Q: What does ML-DFT-r2SCAN give for TaFeGa (space group No. 74)?
A: The free-carrier plasma frequency is 2.71 eV.

Q: What does ML-DFT-r2SCAN give for Ba2Pd2Ag (space group No. 71)?
A: The free-carrier plasma frequency is 3.42 eV.

Task: estimate the ML-r²SCAN+rVV10 result for AsTeS3 (space group No. 11).
Answer: free-carrier plasma frequency 2.04 eV

Q: What does ML-DFT-r2SCAN give for CaMgZr3Zn2Au2 (space group No. 127)?
A: The free-carrier plasma frequency is 2.63 eV.